Estimates, from a fitted model

Caption: Cd2SnGeAs4 (I-4) unit cell. ML-estimated shear sound velocity: 2.13 km/s.